Estimated by a model fitted to DFT

[ML-r²SCAN+rVV10] Ag3PO4(110)/Ge3N4(10-10) junction: ideal work of separation = 2.03 J m⁻²
[ML-r²SCAN+rVV10] Ti(0001) on RuO2(100) (rutile structure) (remark: this method has passed no lab check, and failed one on pairs that react): ideal work of separation = 7.75 J m⁻²